A fitted model's guesses for real and hypothetical materials (not first-principles results):

compound	method	remark	result
Nb5Si3 on AlAs(001)	ML-r2SCAN	-	interfacial energy 1.39 J/m²
fcc gold(100)/cubic ZrRh3(100), coincidence cell 2	ML-r2SCAN+rVV10	this method failed a lab check	work of interfacial separation 3.75 J/m²
sodium(110)/zinc aluminate (001)	ML-r2SCAN+rVV10 with HSE06 band edges	-	n-type Schottky barrier 1.25 eV
In0.625Al0.375As0.4375Sb0.5625/AlSb on InAs0.5P0.5(001)	ML-HSE06 with spin–orbit coupling	this method failed a lab check	VBO (In0.625Al0.375As0.4375Sb0.5625 − AlSb) 0.08 eV